Estimated by a model fitted to DFT

orthorhombic palladium monosilicide (101) on rhombohedral indium monoselenide (0001) / estimated r2SCAN+rVV10 (remark: this method failed a lab check: work of separation) / work of separation 0.58 J/m²
C2/m Ga2O3(100) on F-43m CdS(110) / estimated r2SCAN+rVV10 / work of separation 0.53 J/m²